Estimates for ideal, clean interfaces

According to ML-estimated r2SCAN+rVV10, a Cu (100)/WB2 (0001) stack has a work of separation of 4.51 J/m².
At the ML-estimated r2SCAN+rVV10 level, P63/mmc Pm(0001) on P63/mmc Hf(0001) shows a work of separation of 2.79 J/m².
At the ML-estimated r2SCAN+rVV10 level, a SrMg (100)/LaSF (001) stack (remark: this method failed a lab check: work of separation) shows a work of separation of 0.97 J/m².
According to ML-estimated r2SCAN+rVV10, a ThRh3 (100)/TiSi2 (001) [Fddd] stack has a work of separation of 5.34 J/m².
According to ML-estimated r2SCAN+rVV10, a Hf (10-11)/Ta2C (0001) stack has a work of separation of 4.51 J/m².
At the ML-estimated r2SCAN+rVV10 level, a Sr2NI (0001)/Li2S (110) stack shows a work of separation of 0.2 J/m².
According to ML-estimated r2SCAN+rVV10, Sr(001) on NbC(001) (rock salt structure) (remark: this method has passed no lab check, and failed one on pairs that react) has a work of separation of 1.38 J/m².
At the ML-estimated r2SCAN+rVV10 level, Pm-3m PdCu3(110) on Fm-3m K2S(111) (remark: this method failed a lab check: work of separation) shows a work of separation of 0.81 J/m².